Values estimated by a neural network for materials that may not exist:

ML-r²SCAN+rVV10 run on H₁₂N₂O₆SnZn (space group P2₁3) finished: formation energy with SOC = -0.9 eV atom⁻¹
ML-DFT (r2SCAN) run on AlRh₃Sb₄Sr₂ (space group P4₂/nnm) finished: cohesive energy with SOC = 4.1 eV atom⁻¹
ML-r²SCAN + spin-orbit coupling run on Rb₂Cr₂O₇ (rubidium dichromate) (space group C2/c) finished: conduction-electron spin splitting = 0 meV
ML-r²SCAN+U shifted to the HSE06 gap run on CsFePaO5 (space group C2/c) finished: RI (long-wavelength limit) = 2.3